Estimated by a model fitted to DFT

At the ML-r2SCAN+rVV10 level, I4/mcm W2B(001) on Pm-3m NdZn(100) shows a work of separation of 3.71 J/m².

According to ML-r2SCAN+rVV10, a cubic Fe(100)/hexagonal Pt2B(10-10) junction has a work of separation of 4.18 J/m².

At the ML-r2SCAN+rVV10 level, Pm-3m TiRu(100) on P213 CoSi(100) shows a work of separation of 4.57 J/m².

At the ML-r2SCAN+rVV10 level, P63/mmc Na3P(10-10) on R-3m CdCl2(0001) shows a work of separation of 0.25 J/m².

At the ML-r2SCAN+rVV10 level, a body-centered tetragonal In(001)/cubic SrS(100) junction (remark: this method failed a lab check: work of separation) shows a work of separation of 0.47 J/m².

According to ML-r2SCAN+rVV10, Pm-3m NdHg(110) on Pm-3m YbHg(110) has a work of separation of 1.99 J/m².

At the ML-r2SCAN+rVV10 level, a cubic LaH2(111)/orthorhombic BaI2(001) junction (remark: this method failed a lab check: work of separation) shows a work of separation of 0.53 J/m².

At the ML-r2SCAN+rVV10 level, Pnma Ir2Si(010) on Pm-3m Sr3SnO(100) shows a work of separation of 2.23 J/m².

At the ML-r2SCAN+rVV10 level, R-3m LaCuO2(01-12) on P-4m2 InGaAs2(001) [zincblende (100)] shows a work of separation of 0.97 J/m².

At the ML-r2SCAN+rVV10 level, a B2 TiRe(110)/trigonal BaMg2P2(0001) junction (remark: this method failed a lab check: work of separation) shows a work of separation of 1.99 J/m².

According to ML-r2SCAN+rVV10, an orthorhombic MoP2(021)/NaCl-type TbTe(100) junction has a work of separation of 1.55 J/m².

At the ML-r2SCAN+rVV10 level, the Re(0001)/V-terminated V3Si(111) interface (remark: this method has passed no lab check, and failed one on pairs that react) shows a work of separation of 5.16 J/m².

According to ML-r2SCAN+rVV10, Pm-3m Ni3Si(111) on Fm-3m HoN(100) (remark: this method failed a lab check: work of separation) has a work of separation of 2.07 J/m².

At the ML-r2SCAN+rVV10 level, Pm-3m CoGa(110) on P-6m2 WC(10-10) shows a work of separation of 3.74 J/m².

At the ML-r2SCAN+rVV10 level, Cmcm ScGe(001) on Fm-3m Th(100) shows a work of separation of 2.04 J/m².

At the ML-r2SCAN+rVV10 level, the Ta(110)/Nb2C(01−11) interface (remark: this method has passed no lab check, and failed one on pairs that react) shows a work of separation of 4.43 J/m².